Learned estimates of DFT results for materials that may not exist (not calculations)

Formula; Space group; Theory; D(E_F) with spin-orbit interaction [per eV per atom]
Au5CaMg; P4/mmm, no. 123; ML-r²SCAN; 0.331